Task: estimate the ML-DFT-r2SCAN result for HfSn on CdZnTe2(001).
Answer: interface energy per unit area 0.37 J m-2

Task: estimate the ML-DFT-r2SCAN result for a Zn/InAs(001) Schottky junction.
Answer: interface energy per unit area 0.55 J m-2

Q: What does ML-DFT-r2SCAN give for HfNi2Ga on AlGaN2(000-1)?
A: The interface energy per unit area is 0.52 J m-2.

Task: estimate the ML-DFT-r2SCAN result for Sc3RuC4 on InGaP2(110).
Answer: interface energy per unit area -0.28 J m-2

Q: What does ML-DFT-r2SCAN give for a ScRh/CdSe(10-10) Schottky junction?
A: The interface energy per unit area is -0.07 J m-2.

Q: What does ML-DFT-r2SCAN give for a Mg2Y/Si(001) Schottky junction?
A: The interface energy per unit area is -0.23 J m-2.

Q: What does ML-DFT-r2SCAN give for an Y3Si5/c-BN(001) Schottky junction?
A: The interface energy per unit area is 3.04 J m-2.

Task: estimate the ML-DFT-r2SCAN result for Hf2Pd on c-BN(001).
Answer: interface energy per unit area 2.34 J m-2